a film of Pt3Sn(111) on C-terminated tungsten carbide-type WC(0001) was studied in ML-r²SCAN+rVV10 (remark: this method failed a lab check), where its W_sep equals 3.85 J m-2. a film of In(101) on M′-fergusonite-type YTaO4(−111) was studied in ML-r²SCAN+rVV10 (remark: this method failed a lab check), where its W_sep equals 0.45 J m-2. Within ML-r²SCAN+rVV10, a film of Li(110) on M′-fergusonite-type YTaO4(010) (remark: this method failed a lab check) is found to have a W_sep of 0.91 J m-2. Cr(110) on B-ended ReB2(0001) (rhenium diboride structure) was studied in ML-r²SCAN+rVV10 (remark: this method failed a lab check), where its W_sep equals 4.34 J m-2. Within ML-r²SCAN+rVV10, a film of Rh(001) on Ca-terminated orthorhombic perovskite-type CaTiO3(010) (remark: this method failed a lab check) is found to have a W_sep of 1.36 J m-2. Al3Sc(111) on Pd-ended PdCoO2(0001) (delafossite structure) was studied in ML-r²SCAN+rVV10 (remark: this method failed a lab check), where its W_sep equals 5.26 J m-2. a film of Ba(110) on α-MoB-type WB(110) was studied in ML-r²SCAN+rVV10 (remark: this method failed a lab check), where its W_sep equals 2.03 J m-2. a film of Cr(110) on calcite-type MgCO3(10−14) was studied in ML-r²SCAN+rVV10 (remark: this method failed a lab check), where its W_sep equals 0.80 J m-2. Within ML-r²SCAN+rVV10, a film of NiAl(110) on rutile-type RuO2(101) (remark: this method failed a lab check) is found to have a W_sep of 2.74 J m-2. Within ML-r²SCAN+rVV10, a film of AgMg(110) on Ta-terminated TaN(0001) (tungsten carbide type) (remark: this method failed a lab check) is found to have a W_sep of 3.35 J m-2. Pt3Sn(111) on Mo2C(110) (ζ-Fe2N structure) was studied in ML-r²SCAN+rVV10 (remark: this method failed a lab check), where its W_sep equals 3.82 J m-2. Within ML-r²SCAN+rVV10, Al(111) on MgTiO3(10−14) (ilmenite structure) (remark: this method failed a lab check) is found to have a W_sep of 1.00 J m-2. Within ML-r²SCAN+rVV10, Zn(0001) on LiF(110) (rock salt structure) (remark: this method failed a lab check) is found to have a W_sep of 0.39 J m-2. a film of Pb(001) on anti-rutile-type Ti2N(110) was studied in ML-r²SCAN+rVV10 (remark: this method failed a lab check), where its W_sep equals 2.22 J m-2. Within ML-r²SCAN+rVV10, a film of Ba(110) on FeSi-type RhSi(110) (remark: this method failed a lab check) is found to have a W_sep of 2.12 J m-2. Within ML-r²SCAN+rVV10, a film of Re(0001) on scheelite-type PbWO4(001) (remark: this method failed a lab check) is found to have a W_sep of 1.09 J m-2. a film of Pd(111) on rock salt-type NbN(110) was studied in ML-r²SCAN+rVV10 (remark: this method failed a lab check), where its W_sep equals 3.70 J m-2. Within ML-r²SCAN+rVV10, Li(110) on N-ended Ta2N(0001) (ε-Fe2N structure) (remark: this method failed a lab check) is found to have a W_sep of 2.55 J m-2. TiN(001) on CaWO4(001) (scheelite structure) was studied in ML-r²SCAN+rVV10 (remark: this method failed a lab check), where its W_sep equals 0.75 J m-2. a film of Fe(110) on orthorhombic perovskite-type LaInO3(100) was studied in ML-r²SCAN+rVV10 (remark: this method failed a lab check), where its W_sep equals 2.26 J m-2. a film of Nb(110) on rhenium diboride-type ReB2(10−10) was studied in ML-r²SCAN+rVV10 (remark: this method failed a lab check), where its W_sep equals 5.48 J m-2. a film of Cu3Au(111) on rhombohedral MoB2-type MoB2(10−14) was studied in ML-r²SCAN+rVV10 (remark: this method failed a lab check), where its W_sep equals 2.98 J m-2. Al3Sc(111) on AlPO4(10−12) (berlinite structure) was studied in ML-r²SCAN+rVV10 (remark: this method failed a lab check), where its W_sep equals 0.66 J m-2. Within ML-r²SCAN+rVV10, a film of Mo(110) on ThH2-type Pt2Si(100) (remark: this method failed a lab check) is found to have a W_sep of 4.23 J m-2.